Within ML-DFT-r2SCAN, amorphous TiO₂–Ga₂O₃–La₂O₃–HfO₂ (75.7 mol% TiO₂, 6.8 mol% Ga₂O₃, 6.2 mol% La₂O₃, 11.3 mol% HfO₂) (remark: a learned potential made the glass) is found to have a static relative permittivity of 25.9.
Within ML-DFT-r2SCAN, amorphous SiO₂–GeO₂–ZrO₂–SrO (65 mol% SiO₂, 13 mol% GeO₂, 12 mol% ZrO₂, 10 mol% SrO) (remark: a learned potential made the glass) is found to have a static relative permittivity of 6.30.
amorphous In₂O₃–MgO (44.9 mol% In₂O₃, 55.1 mol% MgO) was studied in ML-DFT-r2SCAN (remark: a learned potential made the glass), where its static relative permittivity equals 14.0.
amorphous Si₀.₈₇Al₀.₁₃O₀.₇₇N₀.₇₇ was studied in ML-DFT-r2SCAN (remark: a learned potential made the glass), where its static relative permittivity equals 6.70.
Within ML-DFT-r2SCAN, amorphous Sb₇Se₇₈S₁₅ (at.%) (remark: a learned potential made the glass) is found to have a static relative permittivity of 9.5.
Within ML-DFT-r2SCAN, amorphous Ge22Sb7Si8S63 (remark: a learned potential made the glass) is found to have a static relative permittivity of 8.7.
Within ML-DFT-r2SCAN, amorphous In₂O₃–GeO₂–BaO (27.4 mol% In₂O₃, 43.3 mol% GeO₂, 29.3 mol% BaO) (remark: a learned potential made the glass) is found to have a static relative permittivity of 12.7.
Within ML-DFT-r2SCAN, amorphous Ga₁₉Ge₂₃Se₅₈ (at.%) (remark: a learned potential made the glass) is found to have a static relative permittivity of 13.9.
amorphous Ga₂O₃–HfO₂ (58.7 mol% Ga₂O₃, 41.3 mol% HfO₂) was studied in ML-DFT-r2SCAN (remark: a learned potential made the glass), where its static relative permittivity equals 13.2.
amorphous SiO₂–La₂O₃–Al₂O₃–SrO (62.6 mol% SiO₂, 14.7 mol% La₂O₃, 8 mol% Al₂O₃, 14.7 mol% SrO) was studied in ML-DFT-r2SCAN (remark: a learned potential made the glass), where its static relative permittivity equals 10.2.
amorphous Al₂O₃–SiO₂–Na₂O (38 mol% Al₂O₃, 54 mol% SiO₂, 8 mol% Na₂O) was studied in ML-DFT-r2SCAN (remark: a learned potential made the glass), where its static relative permittivity equals 6.25.
amorphous Se61B27Ga12 oxynitride with 15% N was studied in ML-DFT-r2SCAN (remark: a learned potential made the glass), where its static relative permittivity equals 8.1.
Within ML-DFT-r2SCAN, amorphous Ga₅₆Nb₇Se₃₂S₅ (at.%) (remark: a learned potential made the glass) is found to have a static relative permittivity of 17.1.
Within ML-DFT-r2SCAN, amorphous Se₅₆H₄₄ (at.%, mass density 2.182 g cm⁻³) (remark: a learned potential made the glass) is found to have a static relative permittivity of 9.1.
amorphous Nb₂O₅–Ta₂O₅ (55 mol% Nb₂O₅, 45 mol% Ta₂O₅) was studied in ML-DFT-r2SCAN (remark: a learned potential made the glass), where its static relative permittivity equals 21.8.
amorphous Si₀.₇₄Zr₀.₁₆La₀.₁O₀.₆N₀.₉ was studied in ML-DFT-r2SCAN (remark: a learned potential made the glass), where its static relative permittivity equals 12.0.
amorphous ZnO–SiO₂–ZrO₂ (77 mol% ZnO, 12 mol% SiO₂, 11 mol% ZrO₂) was studied in ML-DFT-r2SCAN (remark: a learned potential made the glass), where its static relative permittivity equals 12.9.
Within ML-DFT-r2SCAN, amorphous Al₀.₉₅Hf₀.₀₅O₀.₆₁N₀.₆₁ (remark: a learned potential made the glass) is found to have a static relative permittivity of 10.2.
amorphous Al68Hf14Si12Ti6 oxide was studied in ML-DFT-r2SCAN (remark: a learned potential made the glass), where its static relative permittivity equals 10.0.
Within ML-DFT-r2SCAN, amorphous Si₀.₅₂B₀.₄₄Al₀.₀₄O₁.₀₇N₀.₄₆ (remark: a learned potential made the glass) is found to have a static relative permittivity of 4.58.
amorphous Al₂O₃–Li₂O–P₂O₅ (73 mol% Al₂O₃, 16 mol% Li₂O, 11 mol% P₂O₅) was studied in ML-DFT-r2SCAN (remark: a learned potential made the glass), where its static relative permittivity equals 7.46.
Within ML-DFT-r2SCAN, amorphous Ti64La36 oxide (remark: a learned potential made the glass) is found to have a static relative permittivity of 26.7.
amorphous Si₄Se₇₁S₂₅ (at.%) was studied in ML-DFT-r2SCAN (remark: a learned potential made the glass), where its static relative permittivity equals 6.69.
amorphous B₂O₃–La₂O₃–TiO₂–SiO₂ (61.1 mol% B₂O₃, 15.9 mol% La₂O₃, 15.9 mol% TiO₂, 7.1 mol% SiO₂) was studied in ML-DFT-r2SCAN (remark: a learned potential made the glass), where its static relative permittivity equals 8.7.
Within ML-DFT-r2SCAN, amorphous La₂O₃–TiO₂–Nb₂O₅ (60 mol% La₂O₃, 33.3 mol% TiO₂, 6.7 mol% Nb₂O₅) (remark: a learned potential made the glass) is found to have a static relative permittivity of 25.0.
Within ML-DFT-r2SCAN, amorphous Hf75Al17Ti8 oxynitride with 50% N (remark: a learned potential made the glass) is found to have a static relative permittivity of 23.1.
Within ML-DFT-r2SCAN, amorphous Pd89Mo11 oxide (remark: a learned potential made the glass) is found to have a static relative permittivity of 16.4.
Within ML-DFT-r2SCAN, amorphous Sb25Si18Se57 (remark: a learned potential made the glass) is found to have a static relative permittivity of 12.9.
Within ML-DFT-r2SCAN, amorphous PbO–Ga₂O₃–TeO₂ (65.1 mol% PbO, 20.5 mol% Ga₂O₃, 14.5 mol% TeO₂) (remark: a learned potential made the glass) is found to have a static relative permittivity of 17.1.
amorphous Ca53Y47 oxynitride with 13% N was studied in ML-DFT-r2SCAN (remark: a learned potential made the glass), where its static relative permittivity equals 17.0.
Within ML-DFT-r2SCAN, amorphous Ga₂O₃–HfO₂ (37.9 mol% Ga₂O₃, 62.1 mol% HfO₂) (remark: a learned potential made the glass) is found to have a static relative permittivity of 14.7.
Within ML-DFT-r2SCAN, amorphous Fe₅₀Mg₃₉H₁₁ (at.%, mass density 1.640 g cm⁻³) (remark: a learned potential made the glass) is found to have a static relative permittivity of 11.6.